Estimated by a model fitted to DFT

Task: estimate the ML-predicted r²SCAN+rVV10 result for Zr2Si(211) deposited on ZnSb2O6(100) (remark: this method failed a lab check: work of separation).
Answer: work of separation 4.25 J/m²

Task: estimate the ML-predicted r²SCAN+rVV10 result for Fd-3m LiGa(110) on Pa-3 PdAs2(110).
Answer: work of separation 1.65 J/m²

Q: What does ML-predicted r²SCAN+rVV10 give for Al(110) deposited on BaCu2Se2(001) (remark: this method failed a lab check: work of separation)?
A: The work of separation is 1.72 J/m².

Task: estimate the ML-predicted r²SCAN+rVV10 result for Pt(111) deposited on TiAl3(001).
Answer: work of separation 5.18 J/m²

Q: What does ML-predicted r²SCAN+rVV10 give for Ni(001)/BaO-terminated cubic perovskite-structured BaTiO3(001) (remark: this method failed a lab check: a work of adhesion's change between two substrates)?
A: The work of separation is 0.77 J/m².

Q: What does ML-predicted r²SCAN+rVV10 give for CaTiO3(010) deposited on CdP2(110)?
A: The work of separation is 0.69 J/m².

Task: estimate the ML-predicted r²SCAN+rVV10 result for Ta2B(001) deposited on Pt2Si(100).
Answer: work of separation 4.56 J/m²

Q: What does ML-predicted r²SCAN+rVV10 give for Ta4AlC3(0001) deposited on Cu3Au(100)?
A: The work of separation is 4.49 J/m².

Task: estimate the ML-predicted r²SCAN+rVV10 result for V3Si(100) deposited on OsSi(110) (remark: this method failed a lab check: work of separation).
Answer: work of separation 4.37 J/m²

Q: What does ML-predicted r²SCAN+rVV10 give for PbSe(100) deposited on SrHBr(001)?
A: The work of separation is 0.42 J/m².

Task: estimate the ML-predicted r²SCAN+rVV10 result for NiGe(001) deposited on Pt(110).
Answer: work of separation 3.95 J/m²

Q: What does ML-predicted r²SCAN+rVV10 give for Rh(111)/B-type pentoxide-structured Ta2O5(111) (remark: this method failed a lab check: a work of adhesion's change between two substrates)?
A: The work of separation is 1.34 J/m².

Q: What does ML-predicted r²SCAN+rVV10 give for P-3m1 Sb2Te(0001) on I4/mmm Ca4As2O(001) (remark: this method failed a lab check: work of separation)?
A: The work of separation is 0.45 J/m².

Task: estimate the ML-predicted r²SCAN+rVV10 result for Er(0001) deposited on Ta2N(10-10).
Answer: work of separation 3.53 J/m²

Q: What does ML-predicted r²SCAN+rVV10 give for Pd4S(001) deposited on GaAs(100) (remark: this method failed a lab check: work of separation)?
A: The work of separation is 3.08 J/m².

Q: What does ML-predicted r²SCAN+rVV10 give for PtTe2(0001) deposited on Ni3N(0001)?
A: The work of separation is 2.05 J/m².

Task: estimate the ML-predicted r²SCAN+rVV10 result for KDyS2(10-14) deposited on Si2N2O(100).
Answer: work of separation 1.43 J/m²

Q: What does ML-predicted r²SCAN+rVV10 give for TiTe2(0001) deposited on YSi(010)?
A: The work of separation is 1.4 J/m².

Task: estimate the ML-predicted r²SCAN+rVV10 result for YGa2(10-11) deposited on MnAs(10-10).
Answer: work of separation 1.62 J/m²

Q: What does ML-predicted r²SCAN+rVV10 give for P63/mmc Re(10-10) on P4/mcc NbTe4(111)?
A: The work of separation is 2.8 J/m².

Q: What does ML-predicted r²SCAN+rVV10 give for Pt(001)/C(110) (diamond type) (remark: this method failed its lab check)?
A: The work of separation is 4.36 J/m².

Task: estimate the ML-predicted r²SCAN+rVV10 result for CuPd(110)/V-terminated A15-structured V3Si(001) (remark: this method has passed no lab check, and failed one on pairs that react).
Answer: work of separation 3.87 J/m²

Q: What does ML-predicted r²SCAN+rVV10 give for ZrTe2(0001) deposited on bcc W(111)?
A: The work of separation is 1.79 J/m².

Task: estimate the ML-predicted r²SCAN+rVV10 result for I4/mcm CoSn2(101) on Immm CsO(011) (remark: this method failed a lab check: work of separation).
Answer: work of separation 0.37 J/m²